Crystal	Symmetry	System	Theory	Remark	Result
Ag2InTe	Cmcm	-	ML-r2SCAN meta-GGA	-	bulk modulus B0 46.9 GPa
AgMg2AlTe4	I-42m	magnesium-site vacancy, at the chemical potential limit most favorable to the defect	ML-r2SCAN+rVV10 with HSE06 band edges	further charges may be stable	ΔHf (EF = E_VBM + Eg/2) 0.77 eV
Ti6Nb2Si5Sb	P2/m	silicon hopping between interstitial positions, path: the easiest	ML-r2SCAN on a learned potential's paths	-	barrier height for migration 1.06 eV
non-crystalline Ta19Ge71O6H4 (2.841 g/cc)	-	-	ML-r2SCAN+rVV10	a learned potential made the glass	modulus of elasticity 143 GPa
largely disordered Ta3Tl/amorphous Al2O3, interfacial oxygen 4.5 nm⁻²	-	-	ML-r2SCAN meta-GGA	a learned potential made the glass	work of separation W_sep without relaxation 2.30 J m-2
non-crystalline Al3As50Te47	-	-	ML-r2SCAN+rVV10	a learned potential made the glass	material density 5.26 g/cm3
non-crystalline Al0.52Hf0.48O0.834N0.604	-	-	ML-r2SCAN meta-GGA	a learned potential made the glass	zero-frequency dielectric constant 16.2
β-Ca	-	Cu at infinite dilution	ML-r2SCAN meta-GGA	-	heat of solution with respect to the pure elemental solute 0.72 eV
hexagonal GaN(0001)A grown on cubic KH(100)	-	-	ML-r2SCAN+rVV10	this method failed a lab check	interfacial work of separation 1.35 J m-2
Ga0.4375In0.5625As/GaSb0.5As0.5 on InAs(001)	-	-	ML-HSE06 with spin–orbit coupling	this method failed a lab check	ΔEv (In0.5625Ga0.4375As relative to GaAs0.5Sb0.5) -0.30 eV
TiN(001) on MgB-ended MgB2(10−14) (aluminium diboride structure)	-	-	ML-r2SCAN+rVV10	this method failed a lab check	interfacial work of separation 1.53 J m-2
ZrBa/amorphous Al2O3, interfacial oxygen 2 nm⁻²	-	-	ML-r2SCAN meta-GGA	a learned potential made the glass	work of separation W_sep without relaxation 2.47 J m-2
Au2GeMoO6	P-1	-	ML-DFT (PBEsol)	-	optical dielectric constant 8.3
LaPd2Al3	P6/mmm	(11-20) surface	ML-r2SCAN meta-GGA	-	electron work function 3.93 eV
Ba3Ag2Te4	Pmma	-	ML-r2SCAN meta-GGA	-	high-frequency dielectric constant ε∞ (r2SCAN) 6.94
non-crystalline Cd3Sb9Te14Se74	-	-	ML-r2SCAN+D3	a learned potential made the glass	predicted band gap Eg excluding band-tail states 1.12 eV
CoAs/Si(111) interface	-	-	ML-r2SCAN meta-GGA	-	interfacial energy per unit area (γ_int) 0.68 J m-2
C4H5N3	C2/c	(10-1)-oriented surface	ML-r2SCAN+rVV10	-	specific surface energy 0.16 J m-2
single-layer HfS2 contacted by Mo(100)	-	-	ML-r2SCAN+rVV10 with HSE06 band edges	this method failed a lab check	φBn 0.44 eV
β-Al0.5In0.25Ga1.25O3/β-Ga0.75Al1.25O3 on β-AlIn0.25Ga0.75O3(001)	-	-	an ML model of a dielectric-dependent hybrid with spin–orbit coupling	this method failed a lab check	ΔEv (β-Al0.5In0.25Ga1.25O3 relative to β-Al1.25Ga0.75O3) 0.27 eV
HoNi2AsP	I4/mmm	-	ML-r2SCAN meta-GGA	-	Drude plasma energy ħΩ_p 3.97 eV
Al4GeN3	P-43m	(210) surface	ML-r2SCAN meta-GGA	-	specific surface energy 1.34 J m-2
amorphous Zn64W17In13Si6 oxide	-	-	ML-r2SCAN+rVV10	a learned potential made the glass	material density 5.99 g/cm3
non-crystalline Al0.66Si0.34O1.055N0.41	-	-	ML-r2SCAN+rVV10	a learned potential made the glass	material density 2.98 g/cm3
Ti3Al9Ge2	Immm	-	ML-r2SCAN meta-GGA	-	predicted E_gap 0.00 eV
Cd3CuO4	Pmn21	(010) surface	ML-r2SCAN meta-GGA	-	ionization potential 5.23 eV
amorphous Y0.7Si0.3O1.41N0.16 on SiGe3	-	-	ML-r2SCAN with hybrid band edges	a learned potential made the glass; this method failed a lab check	conduction band offset (Y0.7Si0.3O1.41N0.16 relative to SiGe3) 2.51 eV
Sr4ZrN4	P-1	nitrogen-site vacancy	ML-HSE06 hybrid DFT	further charges may be stable	E(+/0) - E_VBM 1.95 eV
V(110) on W-ended WC(0001) (tungsten carbide structure)	-	-	ML-r2SCAN+rVV10	this method failed a lab check	interfacial work of separation 5.65 J m-2
K2Li6HfTe6	R-3	(10-14)-oriented surface	ML-r2SCAN+rVV10	-	specific surface energy 0.36 J m-2
ScBi3	Cmcm	-	ML-r2SCAN meta-GGA	-	shear modulus 15.2 GPa
orthorhombic Nb5B6(010) grown on tetragonal TaO2(100)	-	-	ML-r2SCAN+rVV10	this method failed a lab check	interfacial work of separation 2.95 J m-2